intermetallic Ca$_{2}$MgNb (#38) was studied in ML-r2SCAN meta-GGA, where its formation energy equals 0.15 eV/atom.
Within ML-r2SCAN meta-GGA, La2RhCuZn4 (Amm2) is found to have a formation energy of -0.45 eV/atom.
Within ML-r2SCAN meta-GGA, intermetallic Gd$_{5}$Ru$_{2}$ (#15) is found to have a formation energy of -0.27 eV/atom.
Fe$_{2}$Mg$_{2}$Pt$_{2}$Sc$_{5}$Zr$_{4}$ (#47) was studied in ML-r2SCAN meta-GGA, where its formation energy equals -0.36 eV/atom.
Zn$_{3}$Bi$_{3}$O$_{8}$ (zinc bismuth oxide) (#12) was studied in ML-r2SCAN+U, where its formation energy equals -1.35 eV/atom.
Within ML-r2SCAN meta-GGA, intermetallic Mn$_{2}$NbAl (#123) is found to have a formation energy of -0.20 eV/atom.
Within ML-r2SCAN meta-GGA, Au$_{2}$Hg$_{2}$InPd$_{9}$Sn$_{2}$ (#38) is found to have a formation energy of -0.35 eV/atom.
Ag$_{5}$BCo$_{3}$Se (#67) was studied in ML-r2SCAN+rVV10, where its formation energy equals 0.05 eV/atom.